Predictions of a model fitted to DFT for real and hypothetical materials (not calculations)

ZnScAlO4 [P2/m], interstitial Sc, in the growth that favours it most / ML-r2SCAN with HSE06 band edges (remark: further charges may be stable) / defect formation energy E^f for a mid-gap Fermi level: 3.0 eV